compound; space group; method; absorptive part of the interband relative permittivity at 1.25 eV
Ru3ZnGaAl; P4mm; ML-DFT-r2SCAN; 10.6
Zr2AgZn2; P4/mbm; ML-DFT-r2SCAN; 27.1
ZrTcAgSn; F-43m; ML-DFT-r2SCAN; 23.9
Ba3Pd8Ga; R3m; ML-DFT-r2SCAN; 22.5
LaAl5Ge3Pt4Rh; Pc; ML-DFT-r2SCAN; 22.4
Mg3Al5In2Ni10; R-3m; ML-DFT-r2SCAN; 10.6
Zr2Ni4Ge3Sb; P4mm; ML-DFT-r2SCAN; 23.5
Y6Sb5Te; C2/m; ML-r2SCAN+rVV10; 3.12
Sr3Ca9Ga3Pt5; Pcca; ML-DFT-r2SCAN; 24.2
CaMg3; P6_3/mmc; ML-DFT-r2SCAN; 22.8
LaCa12; I4/mmm; ML-DFT-r2SCAN; 17.0
TaAuIrZr; Pmmm; ML-DFT-r2SCAN; 26.2
ScTaMnFe; P4mm; ML-DFT-r2SCAN; 23.0
ScAgAs2; P4/nmm; ML-DFT-r2SCAN; 16.3
FeW7; R-3m; ML-DFT-r2SCAN; 38.6
Sc2Mg2PdAu2Zn; P-4m2; ML-DFT-r2SCAN; 12.9
Ba3Ca2LaSn6; P4/nmm; ML-DFT-r2SCAN; 18.3
VCoTe5Mo2Au; Fmm2; ML-r2SCAN+rVV10; 13.3
MgMnNi2Pt3Au; P4/mmm; ML-DFT-r2SCAN; 33.8
Co2BaGa; F-43m; ML-DFT-r2SCAN; 19.9
BaSrGdCaO6; F-43m; ML-DFT-r2SCAN; 1.48
Al2Zn2Ga2Sn3; P-1; ML-DFT-r2SCAN; 66
TiPdIr; P6_3/mmc; ML-DFT-r2SCAN; 22.7
La2Rh4ZnSb3; P4/mbm; ML-DFT-r2SCAN; 21.7